Rough figures, taken from calculations and perturbed at random.

We consider the C_N–V_N pair in sinoite (Si₂N₂O) (remark: C_N–v_N can rearrange into a lower defect), for which the approximate PBE0 ε(-/2-) − Ev is 5.1 eV.
The p-type Schottky barrier height that approximate r2SCAN+rVV10 with HSE06 band edges assigns to the monoclinic MoO₂ (10-1)/monoclinic ScAl₃N₄ (010) [wurtzite (11-20)] contact (remark: this method failed a lab check: a barrier's change between two metals on one substrate) is 2.19 eV.
Using approximate r2SCAN (Ansatz, on a learned potential's structure, mesh ang: 45), we find that the energy of segregation per defect for the C-doped Cu Σ17(530) grain boundary (interstitial site 1) is -0.86 eV.
Approximate HSE06 hybrid DFT Ec − ε(0/-) for the Al_La–V_O pair in hexagonal La₂O₃: about 0.44 eV.
The approximate r2SCAN (VASP, relaxed, force limit: 0.01) prediction for the E_seg relative to the bulk of substitutional Se on Si site 19, coordinated by 7 Ti, 1 Ge and 1 Si, in the amorphous layer at the Ti₀.₅₀(Si,Ge)0.50/Si₀.₅Ge₀.₅ interface (wide sample 2) is about -2.05 eV.
